According to ML-r2SCAN with HSE06 band edges, interstitial Y in YSF (P4/nmm) (in the growth that favours it most) (remark: further charges may be stable) has a formation energy with the Fermi level at midgap of 3.58 eV. According to an ML model of the study of a defect (r2SCAN, against HSE06's band edges), the Pt_{i} defect in GeS2 (I-42d, #122) (remark: further charges may be stable) has a formation energy of the defect with the Fermi level at mid-gap, under growth conditions that favour it of 1.96 eV. At the ML-r2SCAN with HSE06 band edges level, the F_{O} defect in V2SrO6 (C2/m, #12) (in the growth that favours it most) (remark: further charges may be stable) shows a formation energy with the Fermi level at midgap of -0.03 eV. According to an ML model of the study of a defect (r2SCAN+rVV10, against HSE06's band edges), the H_{i} defect in Cd3Se2S (Cc, #9) (remark: further charges may be stable) has a formation energy of the defect with the Fermi level at mid-gap, under growth conditions that favour it of 1.28 eV. According to ML-r2SCAN with HSE06 band edges, the H_{i} defect in CaSi4O9 (P-6c2, #188) (in the growth that favours it most) (remark: further charges may be stable) has a formation energy with the Fermi level at midgap of 1.54 eV. According to ML-r2SCAN with HSE06 band edges, O vacancy in NaSiB3O7 (P21) (in the growth that favours it most) (remark: further charges may be stable) has a formation energy with the Fermi level at midgap of 2.02 eV. According to ML-r2SCAN+rVV10 with HSE06 band edges, the V_{Ag} defect in BiGaAg2Te4 (I-4, #82) (in the growth that favours it most) (remark: further charges may be stable) has a formation energy with the Fermi level at midgap of -0.10 eV. According to ML-r2SCAN with HSE06 band edges, the O_{i} defect in Ba2Ge3O8 (C2/m, #12) (in the growth that favours it most) (remark: further charges may be stable) has a formation energy with the Fermi level at midgap of 1.98 eV.